ScFe4SiGe2Rh12 (space group P3m1) by ML-DFT-r2SCAN -> lowest unscreened intraband plasma energy over electric-field directions 2.20 eV